Estimates for ideal, clean interfaces

orthorhombic SnS(100) covered by cubic SrHg(110) / ML-estimated r2SCAN+rVV10 (remark: this method failed a lab check: work of separation) / ideal work of separation 0.9 J/m²